Machine-learning estimates, not calculations

| Crystal | Method | Remark | Work of separation [J/m²] |
|---|---|---|---|
| Fd-3m LaMg2(111) on Fd-3m ZnRh2O4(111) | estimated r2SCAN+rVV10 | this method failed a lab check: work of separation | 3.91 |